Values estimated by a neural network for possibly hypothetical materials (not calculations)

the GaAs0.625P0.125Sb0.25/ZnS0.25Se0.75 interface on a (001) Al0.9375Ga0.0625As0.3125P0.6875 substrate was studied in ML-HSE06 + SOC (remark: this method failed a lab check), where its electron barrier from the first layer into the second equals -0.05 eV.

GaAs0.9375P0.0625/GaAs0.5625P0.4375 on GaAs(110) was studied in ML-HSE06 + SOC (remark: this method failed a lab check), where its electron barrier from the first layer into the second equals 0.14 eV.

the In0.125Ga0.875As0.5625P0.4375/In0.3125Al0.6875As interface on a (001) InP substrate was studied in ML-HSE06 + SOC (remark: this method failed a lab check), where its electron barrier from the first layer into the second equals 0.45 eV.

Within ML-HSE06 + SOC, the In0.5625Ga0.4375As/MgSe0.6875Te0.3125 interface on a (001) InP substrate (remark: this method failed a lab check) is found to have an electron barrier from the first layer into the second of 1.14 eV.

the CdS/Al0.375Ga0.625P interface on a (110) GaAs substrate was studied in ML-HSE06 + SOC (remark: this method failed a lab check), where its electron barrier from the first layer into the second equals 0.74 eV.

the MgS0.125Se0.0625Te0.8125/CdTe interface on a (001) Zn0.125Cd0.875Te substrate was studied in ML-HSE06 + SOC (remark: this method failed a lab check), where its electron barrier from the first layer into the second equals -0.81 eV.

the InAs/In0.625Ga0.375As0.75Sb0.25 interface on a (001) GaSb substrate was studied in ML-HSE06 + SOC (remark: this method failed a lab check), where its electron barrier from the first layer into the second equals 0.12 eV.

Within ML-HSE06 + SOC, In0.3125Al0.6875P/Al0.5625Ga0.4375As on InP(110) (remark: this method failed a lab check) is found to have an electron barrier from the first layer into the second of 0.10 eV.

Hg0.5Zn0.5S/Cd0.4375Mg0.5625Te on Cd0.4375Mg0.5625Te(001) was studied in ML-HSE06 + SOC (remark: this method failed a lab check), where its electron barrier from the first layer into the second equals 1.64 eV.

the Al0.75Ga0.25As0.4375Sb0.5625/In0.8125Ga0.1875P interface on a (001) In0.1875Al0.8125As substrate was studied in ML-HSE06 + SOC (remark: this method failed a lab check), where its electron barrier from the first layer into the second equals -0.44 eV.

the In0.75Ga0.25P/GaAs0.8125P0.1875 interface on a (001) GaAs substrate was studied in ML-HSE06 + SOC (remark: this method failed a lab check), where its electron barrier from the first layer into the second equals 0.16 eV.

Within ML-HSE06 + SOC, the In0.5Al0.5As/AlAs0.5625Sb0.4375 interface on a (001) In0.82Al0.18As substrate (remark: this method failed a lab check) is found to have an electron barrier from the first layer into the second of 0.38 eV.